- Nb1 O6 Sr1 Te1 (P-31c): ML-r2SCAN plasma energy 1.38 eV
- Ga4 La3 Ni4 (I-43m): ML-r2SCAN plasma energy 2.39 eV
- Au4 Cu2 Pd5 (P63/mcm): ML-r2SCAN plasma energy 4.87 eV
- Hf4 Rh5 Sc1 (P4/mmm): ML-r2SCAN plasma energy 5.48 eV
- Ag4 La2 Zn3 (Fmmm): ML-r2SCAN plasma energy 3.86 eV
- Am2 Ba1 Mn1 S5 (I4/mcm): ML-r2SCAN, from the Fermi surface ⟨ωp⟩ 0.74 eV
- Mn1 O8 Sb3 (Immm): ML-r2SCAN, from the Fermi surface ⟨ωp⟩ 1.79 eV
- Au1 Ga3 Y4 (Pmm2): ML-r2SCAN plasma energy 2.82 eV
- Zn2NiRh (P4/mmm): ML-r2SCAN plasma energy 5.41 eV
- Sc5 W1 (Cmmm): ML-r2SCAN plasma energy 2.24 eV
- Au2PTe (P63/mmc): ML-r2SCAN plasma energy 5.73 eV
- C2 Ca1 Ru2 (C2/m): ML-r2SCAN plasma energy 3.11 eV
- Pt2 Rh1 Si6 (Immm): ML-r2SCAN plasma energy 4.96 eV
- Al9 O2 Sr3 (Immm): ML-r2SCAN plasma energy 3.58 eV
- Fe1 La1 Mo1 (R-3m): ML-r2SCAN plasma energy 2.77 eV
- La2Ag2Pt3 (C2/m): ML-r2SCAN plasma energy 3.49 eV
- Al3 Ga9 Gd12 Lu4 Sm4 (P4/mmm): ML-r2SCAN plasma energy 1.75 eV
- Mn5 V1 Zr4 (P4/mmm): ML-r2SCAN plasma energy 3.84 eV
- Sc3As2Se (P63/mmc): ML-r2SCAN plasma energy 3.26 eV
- Al3 Cu13 Si9 Y7 Zr1 (P-4m2): ML-r2SCAN plasma energy 3.16 eV
- Fe9 Ti1 W2 (R-3m): ML-r2SCAN plasma energy 2.81 eV
- Sb2 Sc6 Se1 Te3 (Amm2): ML-r2SCAN+rVV10 plasma energy 2.86 eV
- HfMgTi6Sb4 (Pmmn): ML-r2SCAN plasma energy 2.21 eV
- Mn3 Nb2 Ni1 U3 (I4/mmm): ML-r2SCAN plasma energy 2.64 eV
- Sc18Al5Zn10Ru3 (P-6m2): ML-r2SCAN plasma energy 1.82 eV
- B12 Cr3 Hf3 Tm1 (P6/mmm): ML-r2SCAN plasma energy 2.49 eV
- Fe6 Ge6 Tb1 (Cmcm): ML-r2SCAN plasma energy 1.81 eV
- Ni2 Sc2 Sn1 (Immm): ML-r2SCAN plasma energy 3.83 eV
- Fe1 La8 Rh2 Ru1 (P-3): ML-r2SCAN plasma energy 2.03 eV
- Al2 Ir2 Ni1 Rh1 Ti2 (R-3m): ML-r2SCAN plasma energy 2.96 eV
- La3Sn (Pm-3m): ML-r2SCAN plasma energy 4.09 eV
- Al2 Ni1 Zn1 (Pnma): ML-r2SCAN ħω_p (r²SCAN) 3.98 eV